# ML estimates for materials that may not exist (not calculations)

With ML-r2SCAN+rVV10, we obtain for Ru2TeS3 in P-6m2 a cell volume per atom of 17.8 Å^3/atom.